A fitted model's guesses (not first-principles results)

formula & space group & case & theory & remark & result \\
\hline
Mo$_{2}$Zn$_{8}$V$_{5}$Mn$_{4}$Ti$_{7}$ & Im$\bar{3}$m, cubic & - & ML-r2SCAN meta-GGA & - & bulk modulus B$_{0}$ 114 GPa \\
gallium nitride/Mg$_{0.0625}$Cd$_{0.25}$Zn$_{0.6875}$O, coherently strained to (10$\bar{1}$0)-oriented ZnO & - & - & ML-HSE06+SOC & this method failed a lab check & VBO (GaN − Mg$_{0.0625}$Cd$_{0.25}$Zn$_{0.6875}$O) -0.03 eV \\
Fd$\bar{3}$m germanium(111)/Fm$\bar{3}$m strontium selenide (100) interface, coincidence cell 2 & - & - & ML-r2SCAN+rVV10 & this method failed a lab check & work of separation W$_{sep}$ 0.67 J m⁻² \\
P6/mmm yttrium disilicide (10$\bar{1}$1) on I$\bar{4}$2d magnesium silicon arsenide (001) & - & - & ML-r2SCAN+rVV10 with HSE06 band edges & this method failed a lab check & Schottky barrier Φ$_{n}$ 0.96 eV \\
4M-YSeF & - & Se vacancy & ML-DD-RSH-CAM & further charges may be stable & transition level ε(1+/0) measured from the VBM 3.19 eV \\
GaTa$_{4}$Ge & P4/mcc, tetragonal & (101) surface plane & ML-r2SCAN meta-GGA & - & surface energy σ 2.46 J m⁻² \\
Cu$_{4}$TiSi$_{3}$ & P4/mmm, tetragonal & Cu and Ti on each other's sites, charge: 0 & ML-r2SCAN meta-GGA & - & close anti-site pair energy 1.22 eV \\
GaZnZr & P6$_{3}$/mmc, hexagonal & - & ML-r2SCAN meta-GGA & - & modulus of rigidity 83 GPa \\
CaZn electrode on alumina & - & - & ML-r2SCAN meta-GGA & a learned potential made the glass & work of separation with slabs frozen at the interface geometry 2.45 J m⁻² \\
La2Ni2Te & P4mm & neutral Te vacancy, Te-rich & ML-r2SCAN+rVV10 & - & ΔE$_{f}$ 3.93 eV \\
YSc3O6 & P21/m & F on O's site & ML-HSE06 hybrid DFT & further charges may be stable & transition level ε(1+/0) measured from the VBM 4.29 eV \\
R-3m PdCoO2(01-15) on Fm-3m CaF2(110) & - & - & ML-r2SCAN+rVV10 & this method failed a lab check & work of separation W$_{sep}$ 0.97 J m⁻² \\
CdBeS2 & Pna21 & Cd on S's site, in the growth that favours it most & ML-r2SCAN with HSE06 band edges & further charges may be stable & formation energy with the Fermi level at midgap 2.59 eV \\
SrCaLa$_{2}$Ni$_{16}$C$_{4}$ & C2/m & (10-1) facet & ML-r2SCAN meta-GGA & - & WF 3.39 eV \\
Ir$_{2}$LaBP & P4/nmm, tetragonal & - & ML-r2SCAN meta-GGA & - & predicted bandgap energy 0.00 eV \\
Bi4TaO8 & C2/m & - & ML-r2SCAN meta-GGA & without LO-TO splitting & highest-frequency Γ mode without LO–TO splitting 678 cm-1 \\
Al$_{2}$BaO$_{4}$ & Ama2, orthorhombic & - & ML-r2SCAN meta-GGA & - & total (electronic + ionic) dielectric constant 11.0 \\
HfY$_{2}$O$_{5}$ & Pnma, orthorhombic & (013) surface plane, from the bulk band edges & ML-r2SCAN meta-GGA & - & ionization potential 6.47 eV \\
PuPbCs$_{2}$Se$_{4}$ & P2/m, monoclinic & (012) surface plane & ML-r2SCAN+rVV10 & - & surface energy σ 0.36 J m⁻² \\
Sn$_{3}$Ga$_{8}$ReMg$_{4}$As$_{16}$ & I$\bar{4}$m2, tetragonal & - & ML-r2SCAN+rVV10 & - & modulus of rigidity 30.7 GPa \\
Ba$_{5}$Ac$_{2}$O$_{11}$ & C2/c, monoclinic & - & ML-HSE06 hybrid DFT & - & high-frequency relative permittivity 3.55 \\
cadmium telluride/Cd$_{0.6875}$Mg$_{0.3125}$Se$_{0.1875}$Te$_{0.8125}$, coherently strained to (110)-oriented CdTe & - & - & ML-HSE06+SOC & this method failed a lab check & VBO (CdTe − Cd$_{0.6875}$Mg$_{0.3125}$Se$_{0.1875}$Te$_{0.8125}$) 0.24 eV \\
2L-SeI$_{2}$ & - & - & ML-r2SCAN+rVV10 & this method failed a lab check & ideal work of separation 0.226 J m⁻² \\
ZrGaScZnN$_{4}$ & Pc, monoclinic & (10$\bar{1}$) surface plane & ML-r2SCAN meta-GGA & - & surface energy σ 1.50 J m⁻² \\
NiZn$_{4}$ScZr$_{3}$Mg$_{2}$ & C2/m, monoclinic & - & ML-r2SCAN meta-GGA & - & bulk modulus B$_{0}$ 91 GPa \\
AgGaTe2 & I-42d & - & ML-HSE06 hybrid DFT & - & high-frequency relative permittivity 8.9 \\
C7H6BrNO & P212121 & - & ML-r2SCAN+rVV10 & - & predicted bandgap energy 3.44 eV \\
Au$_{2}$SiSe$_{2}$S & Cmc2$_{1}$, orthorhombic & - & ML-r2SCAN meta-GGA & - & effective mass of electrons 0.46 m_e \\
Cu(Sn) alloy at 800 K & - & - & ML-r2SCAN meta-GGA & - & Gibbs free energy of grain boundary segregation -0.60 eV \\
InMnPtY & F$\bar{4}$3m, cubic & - & ML-r2SCAN meta-GGA & - & predicted bandgap energy 0.00 eV \\
Au$_{3}$AgBa$_{3}$ & P4/mmm, tetragonal & - & ML-r2SCAN meta-GGA & - & modulus of rigidity 15.2 GPa \\
Bi$_{2}$SeSI$_{2}$ & Pm, monoclinic & - & ML-r2SCAN+rVV10 & - & effective mass of electrons 0.33 m_e \\